Calculated results with some random noise added

When P substituting for Si paired with a missing O atom in ZrSiO4 (I41/amd) is calculated with approximate HSE06, the ε(0/-1) referenced to the valence band edge is 6.47 eV.

When a complex of F in place of one O atom and S on the O site in β-Ga2O3 is calculated with approximate HSE06, the +3/+1 level, VBM-referenced is 1.38 eV.